Surrogate-model predictions

[surrogate HSE06] InGaZnO4 [P2/m], complex of K replacing an In atom and an O_i interstitial, an ordered alloy (remark: shallow levels aren't counted): E_C − ε(-1/-2) = 1.19 eV
[ML-predicted HSE06] m-HfO2, single N interstitial paired with the Sc-on-Hf substitution at nearest-neighbour distance (remark: shallow levels aren't counted): 0/-2 transition level relative to the CBM (downward) = 2.79 eV
[surrogate HSE06] bixbyite In2O3 [Ia-3], first-neighbour pair formed by an interstitial H atom and the Te_O substitutional defect (remark: shallow levels aren't counted): charge transition level (+7/+5) below the conduction band minimum = 2.29 eV
[surrogate HSE06] HfSiO4 [I41/amd], 1NN complex of In on the Hf sublattice with Ge occupying one Si site (remark: shallow levels aren't counted): depth of the +1/0 level below the CBM = 7.1 eV
[estimated HSE06] zinc-blende ZnSe, Y on the Zn sublattice adjacent to the Sn_Zn substitutional defect (remark: shallow levels aren't counted): charge transition level (+3/+1) below the conduction band minimum = 1.21 eV
[surrogate HSE06] wurtzite GaN [P63mc], substitutional In on the Ga site paired with W at a site normally held by Ga at nearest-neighbour distance (remark: shallow levels aren't counted): ε(+1/0) measured down from the conduction band edge = 0.27 eV
[ML-estimated HSE06] beta-Ga2O3, La_Ga-V_Ga complex (remark: shallow levels aren't counted): transition level below conduction band (-1/-2) = 1.93 eV
[ML-predicted HSE06] monoclinic ZrO2, nearest-neighbor pair of niobium in place of one zirconium atom and substitutional magnesium on the zirconium sublattice (remark: shallow levels aren't counted): E_C − ε(-1/-2) = 0.97 eV
[estimated HSE06] silicon, Pd in place of one Si atom next to Te replacing a Si atom (remark: shallow levels aren't counted): CBM-referenced depth of ε(+2/+1) = 0.89 eV
[surrogate HSE06] Hf0.5Zr0.5O2 in hafnia's polar orthorhombic form, with Hf and Zr in alternate (001) planes, Al_Hf-Fe_i complex (remark: shallow levels aren't counted): CBM-referenced depth of ε(+3/+2) = 4.53 eV
[ML-estimated HSE06] α-quartz GeO2 [P3121], first-neighbour pair formed by C at a site normally held by Ge and a single Fe interstitial (remark: shallow levels aren't counted): +1/0 level below the conduction band minimum = 1.52 eV
[ML-HSE06] bixbyite Y2O3, N atom at an interstitial site beside Be substituting for Y (remark: shallow levels aren't counted): depth of the +2/+1 level below the CBM = 4.25 eV
[ML-predicted HSE06] low quartz (SiO2), Al occupying one Si site as a nearest neighbour of one As atom in place of a host O atom (remark: shallow levels aren't counted): E_C − ε(+2/+1) = 6.06 eV